To the reader: each result here is what a machine-learned model estimates the named functional would give, not a calculation or measurement. Some random noise has been added.

Density functional theory with ML-estimated HSE06 puts the binding energy (separated minus paired, all defects neutral) for the nearest-neighbour configuration of the Ni-on-Ge substitution and the Au_i defect in SiGe, ordered as zinc blende (the real alloy is random) at 2.5 eV.
We report the ML-estimated HSE06 pair stabilization energy (energy saved by combining two neutral defects into a neutral complex) for one F atom in an interstitial position in the first coordination shell of P on the O sublattice in SnO2 (P42/mnm) as about 3.4 eV.
We consider the nearest-neighbour pair of Ag at an interstitial site and interstitial Pd in α-Al2O3, for which the ML-estimated HSE06 neutral-state binding energy is 1.7 eV.
The ML-estimated r2SCAN+rVV10 interfacial work of separation (both surfaces relaxed, impurity retained by the one that binds it more strongly) for Ru(0001)/LaAlO3(10-14) (rhombohedral perovskite structure) with H at 7.4 atoms per nm² between film and substrate (remark: this method failed a lab check: a work of adhesion's change between two substrates) is 1.32 J/m².
Turning to Zn on a host lattice site in the interfacial region of Y2In (relaxed from COD 1539401)/Si(111) (remark: an idealized interface), the ML-estimated r2SCAN dopant segregation energy amounts to -2.5 eV.
For a system consisting of a single Cr interstitial attached to the dopant-decorated vacancy Ga2V in silicon, the ML-estimated HSE06 incremental binding energy (separate cluster and interstitial minus the combined complex, all neutral) is about 2.33 eV.
For the first-neighbour pair formed by the Cu_i defect and substitutional P on the Sc site in Sc2O3, the association energy (energy released on pairing, with all species neutral) expected from ML-estimated HSE06 is about 1.79 eV.
Applied to silicon containing an extra Cr atom between lattice sites attached to a vacancy with two S on neighbouring lattice sites (remark: all defects neutral), ML-estimated HSE06 gives the interstitial trapping energy as 1.6 eV.
Evaluating the work of separation (relaxed, with the impurity staying on whichever surface gives the lower energy) for the interface between Sn(100) and fluorite-type CoSi2(110) containing F at a coverage of 1/3 ML (remark: not checked against measurements) with ML-estimated r2SCAN gives 1.05 J/m2.
For an extra Ru atom between lattice sites placed at the Mo3Ge (A15)-on-Si(111) interface (remark: an idealized interface), the interfacial dopant segregation energy at the ML-estimated r2SCAN level of theory is -2.9 eV.
